Please note that all values here are machine-learned estimates of the indicated method's results, not actual calculations or measurements. Some random noise has been added.

Question: For chromium at an interstitial site bound to a vacancy with four Zn on neighbouring lattice sites in Si-I, what is the attachment energy (one extra neutral interstitial joining a neutral cluster, positive if bound) in ML-HSE06 hybrid DFT? Answer: 1.92 eV.
Note that the ML-HSE06 hybrid DFT complex binding energy (energy cost of separating the pair) for neutral pair from neutral constituents for the (Sc_i + O_Se) complex in cubic zinc selenide is about 1.3 eV.
In this work, the relaxed interfacial work of separation for thallium(0001) in contact with molybdenum disilicide-type molybdenum disilicide (001) across an interface containing hydrogen at an areal density of 12.7 nm^-2 (remark: this method has passed no lab check, and failed one on pairs that react) at the ML-r2SCAN+rVV10 level is about 0.85 J/m^2.
Turning to Au_i–Br_O in tetragonal SnO, the ML-HSE06 hybrid DFT binding energy (positive if they attract) (between neutral defects) amounts to 0.1 eV.
When a complex of a substitutional Ag impurity and interstitial Pt in diamond cubic elemental silicon (Fd-3m) is treated with ML-HSE06 hybrid DFT, the E_bind for neutral pair from neutral constituents (energy released on pairing) is 1.7 eV.
